A fitted model's guesses for possibly hypothetical materials (not calculations)

| Formula | Method | Interface dipole (ID) [eV] |
|---|---|---|
| PtS (110) [P42/mmc] deposited on MgAl2O4 (110) [Fd-3m], coincidence cell 2 | ML-r²SCAN+rVV10 | 0.8 |